Surrogate-model predictions for real and hypothetical materials (not first-principles results):

ML-r2SCAN with HSE06's shift predicts that Al$_{0.9}$Si$_{0.1}$O$_{1.07}$N$_{0.32}$ glass (remark: a learned potential made the glass; this method failed a lab check) has a predicted Tauc gap of 4.9 eV.
ML-r2SCAN with HSE06's shift predicts that 29.9Ta$_{2}$O$_{5}$-49.4HfO$_{2}$-20.8BaO glass (mol%) (remark: a learned potential made the glass; this method failed a lab check) has a predicted Tauc gap of 5.0 eV.
ML-r2SCAN with HSE06's shift gives amorphous Zr85Te13Nb2 oxide (remark: a learned potential made the glass; this method failed a lab check) a predicted Tauc gap of 4.4 eV.
ML-r2SCAN with HSE06's shift gives 46Al$_{2}$O$_{3}$-36.5ZrO$_{2}$-17.5HfO$_{2}$ glass (mol%) (remark: a learned potential made the glass; this method failed a lab check) a predicted Tauc gap of 5.5 eV.